Machine-learning estimates, not calculations

trigonal SiO2(10-11) on top of skutterudite IrAs3(110) was studied in estimated r2SCAN+rVV10, where its work of separation equals 1.72 J/m².
Within estimated r2SCAN+rVV10, tetragonal SrNb4O6(001) on top of orthorhombic In4Se3(010) (remark: this method failed a lab check: work of separation) is found to have a work of separation of 0.6 J/m².
cubic InAs(110) on top of orthorhombic Zn2SnO4(010) [spinel (110)] was studied in estimated r2SCAN+rVV10, where its work of separation equals 1.59 J/m².
monoclinic Ni3Sn4(100) on top of tetragonal Ba2TiSi2O8(110) was studied in estimated r2SCAN+rVV10 (remark: this method failed a lab check: work of separation), where its work of separation equals 1.25 J/m².
Within estimated r2SCAN+rVV10, monoclinic TaS3(10-1) on top of CsCl-type SmRh(110) is found to have a work of separation of 2.02 J/m².
P42/mnm IrO2(101) on C2/c ZnSiO3(100) was studied in estimated r2SCAN+rVV10 (remark: this method failed a lab check: work of separation), where its work of separation equals 1.45 J/m².
cubic Ir(110) on top of orthorhombic La2TiO5(100) was studied in estimated r2SCAN+rVV10 (remark: this method failed a lab check: work of separation), where its work of separation equals 2.16 J/m².
L12 VRh3(100) on top of hexagonal LaCu2(0001) was studied in estimated r2SCAN+rVV10, where its work of separation equals 3.82 J/m².
Within estimated r2SCAN+rVV10, bcc Cs(111) on top of NaTl-type LiGa(111) is found to have a work of separation of 0.36 J/m².
fcc Pt(111) on top of cubic GaSb(110) was studied in estimated r2SCAN+rVV10 (remark: this method failed a lab check: work of separation), where its work of separation equals 2.65 J/m².
Within estimated r2SCAN+rVV10, C40 NbGe2(10-10) on top of hcp Tl(10-11) is found to have a work of separation of 1.43 J/m².
Within estimated r2SCAN+rVV10, face-centered cubic Ag(111) on top of cubic TiW(110) [bcc (110)] is found to have a work of separation of 2.92 J/m².
Within estimated r2SCAN+rVV10, hexagonal FeSn(10-10) on top of α-W(100) is found to have a work of separation of 3.6 J/m².
hexagonal La10Si8O3(10-10) on top of hexagonal Ru(0001) was studied in estimated r2SCAN+rVV10, where its work of separation equals 3.37 J/m².
monoclinic Pd7Se2(10-1) on top of orthorhombic CoAsS(010) was studied in estimated r2SCAN+rVV10 (remark: this method failed a lab check: work of separation), where its work of separation equals 1.9 J/m².
Within estimated r2SCAN+rVV10, hexagonal Zr5Si3(10-10) on top of α-SrTa2O6(100) (remark: this method failed a lab check: work of separation) is found to have a work of separation of 2.09 J/m².
orthorhombic SrV2O6(001) on top of tetragonal AlGaAs2(100) [zincblende (110)] was studied in estimated r2SCAN+rVV10, where its work of separation equals 0.64 J/m².
P63/mmc Mg(10-10) on R-3m Y2C(0001) was studied in estimated r2SCAN+rVV10, where its work of separation equals 1.73 J/m².
Within estimated r2SCAN+rVV10, Pbcn W2C(010) on Fm-3m Al(110) is found to have a work of separation of 4.05 J/m².
Within estimated r2SCAN+rVV10, CsCl-type HoHg(111) on top of rhombohedral PdCoO2(0001) is found to have a work of separation of 4.68 J/m².
cubic AcH2(111) on top of hexagonal PtSn(10-10) was studied in estimated r2SCAN+rVV10, where its work of separation equals 1.45 J/m².
Within estimated r2SCAN+rVV10, β′-TaRu(101) on top of tetragonal PrOI(001) (remark: this method failed a lab check: work of separation) is found to have a work of separation of 0.5 J/m².
L21 Co2MnAl(100) on top of orthorhombic HfSi(110) was studied in estimated r2SCAN+rVV10, where its work of separation equals 3.61 J/m².
Within estimated r2SCAN+rVV10, tetragonal La2O2Te(103) on top of rhombohedral In6WO12(11-20) is found to have a work of separation of 1.31 J/m².
Within estimated r2SCAN+rVV10, L21 Co2FeAl(111) on top of hexagonal InGaO3(10-12) (remark: this method failed a lab check: work of separation) is found to have a work of separation of 2.08 J/m².
tetragonal CuAl2(110) on top of C40 TaGe2(0001) was studied in estimated r2SCAN+rVV10, where its work of separation equals 2.85 J/m².
Within estimated r2SCAN+rVV10, orthorhombic Pd3Te2(010) on top of cubic CdS(110) (remark: this method failed a lab check: work of separation) is found to have a work of separation of 0.83 J/m².
α-Al(100) on top of rhombohedral Ge4As2Te7(0001) was studied in estimated r2SCAN+rVV10 (remark: this method failed a lab check: work of separation), where its work of separation equals 0.65 J/m².
tetragonal TiH2(101) on top of rhombohedral RhF3(01-12) was studied in estimated r2SCAN+rVV10 (remark: this method failed a lab check: work of separation), where its work of separation equals 2.36 J/m².
Within estimated r2SCAN+rVV10, 413 MAX phase AlTi4N3(0001) on top of hexagonal Tc(10-11) is found to have a work of separation of 5.81 J/m².
cubic LaTe(100) on top of cubic ScPt(110) was studied in estimated r2SCAN+rVV10, where its work of separation equals 1.14 J/m².
orthorhombic CaTiO3(100) on top of tetragonal ZnGeP2(110) was studied in estimated r2SCAN+rVV10, where its work of separation equals 1.21 J/m².